These calculated values have been blurred a little, so none is exact.

When the Pt-N pair (Pt(Si)–N(Si)) in Si (remark: N_Si–Pt_Si(-1) has rearranged away from the named sites) is treated with approximate hybrid DFT (HSE06), the pairing energy for (N(Si)–Pt(Si))′ formed from N(Si)× + Pt(Si)′ (positive = bound) is about 1.90 eV.
What does approximate hybrid DFT (HSE06) give for the pairing energy for neutral pair from neutral constituents (positive = bound) of the Nb-Hf pair (Nb(Zr)–Hf(Zr)) in baddeleyite (ZrO2)? 0.68 eV.
Using approximate r2SCAN (VASP, relaxed), we find that the change in electron barrier height (ΔΦ_B,n) for Sb for Si in plane 3 (site 4, with 4 Si as neighbours) at a contact of amorphous Ti0.50Si0.50 on Si, sample 14 is -0.1 eV.
For a system consisting of GaSe on BiI3 (remark: this method failed a lab check: barrier for holes), the approximate r2SCAN+rVV10 with HSE06 band edges VBO (BiI3 relative to GaSe) is -0.64 eV.
Here the CBO (MgPSe3 relative to InSe) for MgPSe3 on InSe is given by approximate r2SCAN+rVV10 with HSE06 band edges as about 0.55 eV.
The approximate DFT (r2SCAN) prediction for the ΔE relative to the closest pair (lowest found, q = +1, d = 3.85 Å) of the Sb-C pair (Sb(Si)–C(Si)) in Si is about -0.2 eV.
At the approximate hybrid DFT (HSE06) level, the pairing energy for neutral pair from neutral constituents (positive = bound) for the H-Si pair (H(i)–Si(Y)) in bixbyite Y2O3 is about 3.44 eV.
Using approximate r2SCAN (Ansatz, relaxing), we find that the energy of segregation per defect for a Σ27(115) grain boundary in Cu with Si in hole 1 is 0.00 eV.
Applied to the Zn-Sc pair (Zn(Ga)–Sc(Ga)) in GaN, approximate hybrid DFT (HSE06) gives the pairing energy for neutral pair from neutral constituents (positive = bound) as about 0.28 eV.
When the P-Hf pair (P(Si)–Hf(Si)) in β-Si3N4 is treated with approximate hybrid DFT (HSE06), the metastable charge-state transition level (0/1-) under the CBM is about 2.61 eV.
With the approximate hybrid DFT (HSE06) functional, the pairing energy for E_F at the VBM (positive = bound) for the F-B pair (F(i)–B(Ge)) in Ge works out to 1.3 eV.
We report the approximate HSE06+SOC CBO (Si0.96875Sn0.03125 relative to Si0.53125Ge0.46875) for the Ge0.46875Si0.53125/Sn0.03125Si0.96875 interface on Si(001) as about 0.0 eV.
For reference, the approximate hybrid DFT (HSE06) metastable charge-state transition level (0/1-) under the CBM for the O-N pair (O(As)–N(As)) in GaAs (remark: the host may rearrange around N_As–O_As(-1)) is 0.5 eV.
Result for Pnma YFeO3(100) on R-3 ZnTiO3(10-14), approximate r2SCAN+rVV10 with HSE06 band edges level, VBO (YFeO3 relative to ZnTiO3): about 1.15 eV.
For reference, the approximate DFT (r2SCAN) monovacancy formation energy for Sn migration by the vacancy mechanism in Au (Fm-3m, fcc, on Au's site, paired with a vacancy of Au) is 0.0 eV.
Modelling amorphous Al2O3 with a crystalline Ti3Mg overlayer (remark: a learned potential made the glass) with approximate DFT (r2SCAN), one finds that the work of separation with slabs frozen at the interface geometry is about 3.60 J m-2.
The approximate dielectric-dependent hybrid+SOC VBO (Sr0.5Pb0.5HfO3 relative to BaHf0.75Ge0.25O3) for the Pb0.5Sr0.5HfO3/BaGe0.25Hf0.75O3 interface on BaHf0.75Ge0.25O3(001) is about 0.99 eV.
For reference, the approximate HSE06+SOC CBO (Cd0.25Mg0.75S relative to ZnSe) for the ZnSe/Mg0.75Cd0.25S interface on ZnSe(001) is 0.15 eV.
